Compound, Symmetry, System, Functional, Heat of solution from its element [eV]
manganese metal, P63/mmc, isolated Sb impurity, ML-DFT-r2SCAN, -0.05
yttrium, Fm-3m, isolated Ti impurity, ML-DFT-r2SCAN, 0.81
ruthenium metal, Im-3m, isolated Ga impurity, ML-DFT-r2SCAN, -0.50
copper, Fm-3m, isolated Ir impurity, ML-DFT-r2SCAN, 0.34